## Cd (0001) deposited on CuAl2-type Ni₂B (101)
ML-r2SCAN+rVV10 results
remark: this method failed a lab check
interface separation energy: 2.45 J/m2

## La (001) deposited on TiO₂ (101) (anatase type)
ML-r2SCAN+rVV10 results
remark: this method failed a lab check
interface separation energy: 2.18 J/m2

## CuAu (101) deposited on scheelite-type LiYF₄ (112)
ML-r2SCAN+rVV10 results
remark: this method failed a lab check
interface separation energy: 0.44 J/m2

## Zn (0001) deposited on W-terminated CuAl2-type W₂B (001)
ML-r2SCAN+rVV10 results
remark: this method failed a lab check
interface separation energy: 3.31 J/m2

## V(110) on Si2N2O(010) (sinoite structure)
ML-r2SCAN+rVV10 results
remark: this method failed a lab check
interface separation energy: 3.42 J/m2

## In (101) deposited on Ti-terminated aluminium diboride-type TiB₂ (0001)
ML-r2SCAN+rVV10 results
remark: this method failed a lab check
interface separation energy: 3.25 J/m2

## Nb(110) on W-ended WC(0001) (tungsten carbide structure)
ML-r2SCAN+rVV10 results
remark: this method failed a lab check
interface separation energy: 5.22 J/m2

## Al₃Sc (111) deposited on lithium niobate-type LiTaO₃ (112̄0)
ML-r2SCAN+rVV10 results
remark: this method failed a lab check
interface separation energy: 1.46 J/m2

## Sn (100) deposited on rock salt-type NaCl (001)
ML-r2SCAN+rVV10 results
remark: this method failed a lab check
interface separation energy: 0.25 J/m2

## Pb (001) deposited on scheelite-type HfGeO₄ (112)
ML-r2SCAN+rVV10 results
remark: this method failed a lab check
interface separation energy: 1.02 J/m2

## Pb(111) on LaGaO3(010) (orthorhombic perovskite structure)
ML-r2SCAN+rVV10 results
remark: this method failed a lab check
interface separation energy: 1.42 J/m2

## Co (0001) deposited on ζ-Fe2N-type V₂C (110)
ML-r2SCAN+rVV10 results
remark: this method failed a lab check
interface separation energy: 4.20 J/m2

## Rh (111) deposited on Ti-terminated orthorhombic perovskite-type CaTiO₃ (010)
ML-r2SCAN+rVV10 results
remark: this method failed a lab check
interface separation energy: 1.66 J/m2

## Sr (111) deposited on V-terminated aluminium diboride-type VB₂ (0001)
ML-r2SCAN+rVV10 results
remark: this method failed a lab check
interface separation energy: 2.11 J/m2

## Pt₃Sn (111) deposited on β-YF3-type YF₃ (001)
ML-r2SCAN+rVV10 results
remark: this method failed a lab check
interface separation energy: 0.65 J/m2

## Ir (111) deposited on B-terminated CuAl2-type Ta₂B (001)
ML-r2SCAN+rVV10 results
remark: this method failed a lab check
interface separation energy: 5.40 J/m2